Crystal & Symmetry & Functional & Bulk modulus [GPa] \\
\hline
monoclinic Mg$_2$O$_3$Rb$_4$Te$_3$Zn$_2$ & Pm, #6 & ML-r2SCAN & 29.1 \\